{"compound": "rhombohedral LiLaCdTeO6", "space_group": "R3", "method": "ML-HSE06 hybrid DFT", "predicted band gap [eV]": 4.33}
{"compound": "tetragonal Ca8AuP5", "space_group": "I-4", "method": "ML-GW (G0W0 from r2SCAN)", "predicted band gap [eV]": 1.91}
{"compound": "orthorhombic RbLaMnSe3", "space_group": "Cmcm", "method": "ML-HSE06 hybrid DFT", "predicted band gap [eV]": 2.99}
{"compound": "tetragonal Hf14MgSc6N19", "space_group": "P-42m", "method": "ML-HSE06 hybrid DFT", "predicted band gap [eV]": 0.00}
{"compound": "rhombohedral PaOSBr", "space_group": "R3m", "method": "ML-HSE06 hybrid DFT", "predicted band gap [eV]": 2.41}
{"compound": "monoclinic MgLu2TiSeS5", "space_group": "Cm", "method": "ML-DD-r2SCANH with spin-orbit coupling", "predicted band gap [eV]": 1.76}
{"compound": "cubic CrP3", "space_group": "Im-3", "method": "ML-HSE06 hybrid DFT", "predicted band gap [eV]": 0.00}
{"compound": "triclinic Ge6F12O8·F2O", "space_group": "P-1", "method": "ML-HSE06 hybrid DFT", "predicted band gap [eV]": 4.55}
{"compound": "cubic KLaRuH6", "space_group": "F-43m", "method": "ML-GW (G0W0 from r2SCAN)", "predicted band gap [eV]": 3.82}
{"compound": "RbPbIBr2", "space_group": "Pnma", "method": "ML-HSE06 hybrid DFT", "predicted band gap [eV]": 3.37}
{"compound": "GeCo2O5", "space_group": "Pnma", "method": "ML-HSE06 hybrid DFT", "predicted band gap [eV]": 3.47}
{"compound": "Mg2P2IrO9", "space_group": "C2/c", "method": "ML-HSE06 hybrid DFT", "predicted band gap [eV]": 1.86}
{"compound": "tetragonal tungsten bronze K2LaTa5O15", "method": "ML-HSE06 hybrid DFT", "predicted band gap [eV]": 4.11}
{"compound": "α-sodium disilicate", "method": "ML-HSE06 hybrid DFT", "predicted band gap [eV]": 6.28}
{"compound": "LiCa4InAs4", "space_group": "P21", "method": "ML-DD-r2SCANH with spin-orbit coupling", "predicted band gap [eV]": 1.81}
{"compound": "orthorhombic DySI", "space_group": "Pmmn", "method": "ML-HSE06 hybrid DFT", "remark": "4f levels left out", "predicted band gap [eV]": 3.51}
{"compound": "monoclinic Mg3WN4", "space_group": "P2/c", "method": "ML-DD-RSH-CAM with spin-orbit coupling", "predicted band gap [eV]": 2.67}
{"compound": "tetragonal MgInAlS4", "space_group": "I-4", "method": "ML-HSE06 hybrid DFT", "predicted band gap [eV]": 3.65}
{"compound": "orthorhombic Hg3ZnSe4", "space_group": "Cmcm", "method": "ML-HSE06 hybrid DFT", "predicted band gap [eV]": 0.37}
{"compound": "monoclinic NaUGeO5", "space_group": "C2/c", "method": "ML-HSE06 hybrid DFT", "predicted band gap [eV]": 3.93}
{"compound": "ZrHf7V16O56", "space_group": "R-3", "method": "ML-HSE06 hybrid DFT", "predicted band gap [eV]": 4.23}
{"compound": "monoclinic LaLiSe2", "space_group": "P2_1/c", "method": "ML-HSE06 hybrid DFT", "predicted band gap [eV]": 2.43}
{"compound": "KInCl2F2", "space_group": "P-1", "method": "ML-HSE06 hybrid DFT", "predicted band gap [eV]": 5.13}
{"compound": "monoclinic YTi(PO4)2", "space_group": "C2", "method": "ML-HSE06 hybrid DFT", "predicted band gap [eV]": 3.38}